Surrogate-model predictions

* m-HfO2, Br on O's site next to interstitial Na: estimated HSE06 charge-conserving binding energy for Br_O(+3) + Na_i(+1) → Br_O–Na_i(+4) -0.37 eV
* orthorhombic Si2N2O, As_N-V_Si pair: ML-predicted HSE06 (remark: shallow levels aren't counted) -3/-4 charge-state transition energy above the VBM 5.39 eV
* beta-Si3N4 (P63/m), nearest-neighbor pair of a magnesium atom occupying a silicon site and carbon in place of one nitrogen atom: ML-predicted HSE06 (remark: shallow levels aren't counted) 0/-1 thermodynamic level (from VBM) 1.43 eV
* cubic diamond (C), complex of a Fe atom at an interstitial site and an extra, interstitial K atom: ML-estimated HSE06 energy lowering upon pairing, Fe_i(-1) + K_i(+1) → Fe_i–K_i(0) 2.09 eV
* GeO2 (P42/mnm), In(Ge) diffusing via V(Ge) [-5], rutile: ML-predicted r2SCAN migration barrier 2.51 eV
* monoclinic ZrO2 (P21/c), complex of N on the O site and a W_Zr substitution: surrogate HSE06 (remark: shallow levels aren't counted) +1/0 ionization level above the VBM 3.46 eV
* bixbyite In2O3, complex of a sodium atom occupying an indium site and a fluorine atom at an interstitial site: ML-predicted HSE06 (remark: shallow levels aren't counted) -2/-3 level relative to the VBM 2.06 eV
* zinc-blende InP (F-43m), single Mg atom replacing In adjacent to interstitial Cr: ML-HSE06 (remark: shallow levels aren't counted) +1/0 thermodynamic level (from VBM) 0.78 eV
* rock-salt MgO, complex of Ni at an interstitial site and a single Al atom replacing Mg at nearest-neighbour separation: ML-predicted HSE06 (remark: shallow levels aren't counted) thermodynamic charge transition level (+4/+3) from the valence band 0.01 eV
* wurtzite GaN, nearest-neighbour pair of Y substituting for Ga and one Cl atom in place of a host N atom: ML-estimated HSE06 binding energy of the pair in charge state 0 0.14 eV
* 2H-WSe2, 1NN complex of Mg substituting for W with the Sc-on-W substitution: ML-predicted HSE06 binding energy (positive if they attract) (Mg_W(0) + Sc_W(+1) → Mg_W–Sc_W(+1)) 1.29 eV
* HfZrO4 (Pc), 1NN complex of one Ti atom in place of a host Zr atom with In occupying one Hf site, an ordered alloy: estimated HSE06 (remark: shallow levels aren't counted) ε(0/-1) − E_V 0.72 eV
* LiTaO3 (R3c), Se on O moving with a neighbouring V_O with charge +2, rhombohedral: ML-r2SCAN rate-limiting migration barrier 2.37 eV
* bulk 2H-WS2, Mo_W-Re_W complex: ML-estimated HSE06 binding energy evaluated at the conduction band's bottom -0.15 eV
* beta-Ga2O3 (C2/m), Y on the Ga site next to an extra, interstitial Ni atom: estimated HSE06 binding energy, neutral complex from neutral partners 0.16 eV
* zinc-blende ZnTe, 0 state of interstitially diffusing Ge: ML-predicted r2SCAN long-range migration barrier 0.56 eV
* rutile SnO2 (P42/mnm), single Mg atom replacing Sn in the first coordination shell of Ta on the Sn sublattice: surrogate HSE06 binding energy (positive if they attract) (between neutral defects) 2.85 eV
* zinc-blende GaSb, fluorine in place of one antimony atom paired with fluorine in place of one antimony atom: ML-estimated HSE06 binding energy (positive if they attract) (F_Sb(+1) + F_Sb(+1) → F_Sb–F_Sb(+2)) 0.99 eV
* zinc-blende GaP (F-43m), first-neighbour pair formed by Sb on the Ga sublattice and one N atom in place of a host P atom: ML-predicted HSE06 (remark: shallow levels aren't counted) (+2/0) level measured from the valence band maximum 0.93 eV
* 4H-SiC, complex of a Be atom occupying a C site and substitutional P on the Si sublattice: ML-HSE06 (remark: shallow levels aren't counted) E(+1/0) − E_VBM 0.49 eV
* c-BN, La_B-Nb_B pair: estimated HSE06 binding energy (positive if they attract) (between neutral defects) 0.78 eV
* hafnon, HfSiO4, B substituting for Hf as a nearest neighbour of one C atom in an interstitial position: estimated HSE06 (remark: shallow levels aren't counted) thermodynamic -2/-3 level above the valence band 5.5 eV
* crystalline InGaZnO4, with Ga and Zn ordered in rows, complex of B in place of one In atom and a La_In substitution: ML-HSE06 pair binding energy for a Fermi level at mid-gap 0.41 eV
* wurtzite ZnO, 1NN complex of Lu occupying one Zn site with a single Ag atom replacing Zn: surrogate HSE06 (remark: shallow levels aren't counted) (+1/0) level measured from the valence band maximum 0.73 eV
* zinc-blende AlAs, one Si atom in place of a host Al atom and Se occupying one As site side by side: surrogate HSE06 binding energy (Fermi level at mid-gap) -0.6 eV
* α-quartz SiO2, nearest-neighbor pair of a silicon vacancy and nitrogen on the oxygen site: ML-estimated HSE06 binding energy (positive if they attract) (between neutral defects) 3.3 eV
* Y2O3 (Ia-3), interstitial fluorine diffusion, bixbyite, charge +1: ML-estimated r2SCAN kinetic barrier to long-range diffusion 1.99 eV
* alpha-Al2O3 (R-3c), substitutional N on the O site directly beside an extra Li atom between lattice sites: estimated HSE06 binding energy (positive if they attract) (N_O(-1) + Li_i(+1) → N_O–Li_i(0)) 0.78 eV
* CuAu-I ordered InGaAs2 (P-4m2), Nb at a site normally held by Ga in the first coordination shell of N at a site normally held by As, an ordered alloy: estimated HSE06 binding energy (positive if they attract) (N_As(0) + Nb_Ga(+2) → N_As–Nb_Ga(+2)) 0.01 eV
* silicon, C-on-Si substitution and the P_Si substitutional defect on neighbouring sites: ML-estimated HSE06 (remark: shallow levels aren't counted) +1/0 ionization level above the VBM 0.66 eV
* bixbyite Sc2O3, Ta_Sc + V_Sc complex carrying total charge -1: ML-predicted HSE06 migration barrier 3.15 eV
* Ge (Fd-3m), O migration by the interstitial mechanism, diamond-cubic, charge -2: surrogate r2SCAN energy barrier for diffusion (excluding formation) 1.32 eV